About these data: all values are estimated by a machine-learned model of the named method and are neither calculated nor measured. Some random noise has been added.

The ML-predicted r2SCAN dopant segregation energy (best interface site relative to the semiconductor interior, negative if the interface is preferred) for the Ru$_{2}$Si/SiGe(110) interface with one oxygen atom in an interstitial position (remark: an idealized interface) is -0.84 eV.
The value we adopt for the ML-predicted r2SCAN interfacial dopant segregation energy of the silicon-on-Ge substitution at the interface of Ge(110) with an overlayer of ZrSi (remark: an idealized interface) is 0.2 eV.
Evaluating the best-site segregation energy for an interface between a-La$_{0.9}$Ga$_{0.1}$O$_{1.5}$ and SiGe(001) containing one beryllium atom in place of a host Si atom (remark: an idealized interface; a learned potential made the glass) with ML-predicted r2SCAN gives -0.4 eV.
Our ML-predicted r2SCAN estimate of the bulk-to-interface segregation energy for a single beryllium atom replacing Si at the plane of contact between YAs and SiGe(001) (remark: an idealized interface) is -2.0 eV.
